Crystal & Method & Mass density [g/cm^3] \\
\hline
Se-Ge-Te-Sb glass (35 at.% Ge, 13 at.% Te and 11 at.% Sb, balance Se) & an ML model of a learned potential & 4.93 \\